A fitted model's guesses for possibly hypothetical materials.

KCeTe2 (space group R-3m), temperature: 300 / ML-r²SCAN+rVV10 / isotope-pure κph at T = 300 K, averaged over directions (BTE, r2SCAN): 3.5 W/(m·K)
tetragonal ScSbO4 (space group No. 141), oxygen monovacancy / ML-HSE (remark: further charges may be stable) / donor level (+/0) above Ev: 2.17 eV
triclinic LiCd4Pb5O14(OH) (space group No. 2) / ML-r²SCAN / electron band mass: 0.257 m0
monoclinic AgLi5MgTe4 (space group No. 14) / ML-r²SCAN+rVV10 / K0: 31.1 GPa
(210)-oriented cubic Zr6Ti7Zn16 surface (space group No. 225) / ML-GGA-PBEsol / surface energy σ: 1.99 J/m2
cubic NaMgRhH6 (space group No. 216) / ML-r²SCAN / valence-band hole effective mass: 3.23 m0
rhombohedral Ba2Al(OH)6 (space group No. 148) / ML-r²SCAN / electronic part of the relative permittivity at the r²SCAN level: 2.94
FeSi-type chromium monosilicide, Cr and Si on each other's sites, charge: 0 / ML-r²SCAN / ΔE for site exchange of a nearby atom pair: 1.78 eV
rhombohedral Ca3V2O8 (calcium orthovanadate) (space group No. 166) / ML-r²SCANh / ion-clamped dielectric constant: 3.62
Pt dissolved in Al at 550 K / ML-r²SCAN / free energy of grain boundary segregation: -0.57 eV
CuFeO3 (space group Cmmm), (130) surface / ML-r²SCAN / workfunction: 6.09 eV
MgSiO3 (space group I-4) / ML-r²SCAN, quasi-harmonic to first order / mean linear thermal expansion coefficient at 300 K from r2SCAN: 2.2 ×10⁻⁶ K⁻¹